Machine-learning estimates, not calculations

Immm Sr2PdO3(001) on P63/mmc SrIn2P2(0001) by ML-r²SCAN+rVV10 -> work of separation 0.94 J/m²
cubic C (110) on top of MgBe2N2 (0001) by ML-r²SCAN+rVV10 -> work of separation 0.75 J/m²
TiRe (100) on top of Ta3Al2C (100) by ML-r²SCAN+rVV10 -> work of separation 6.4 J/m²
KSmS2 (10-11) on top of ZnGeP2 (110) by ML-r²SCAN+rVV10 -> work of separation 0.46 J/m²